Output of a DFT surrogate for known or invented materials (not simulated directly)

When C18H14Br4P2O6 (P-1) is calculated with ML-r²SCAN+SOC, the valence-band spin-splitting constant is 0.0000 eV Å.
We ran ML-r2SCAN on La4MgN3 (P63/mmc, hexagonal) and found that its total density of states (TDOS) at EF is 0.384 per eV per atom.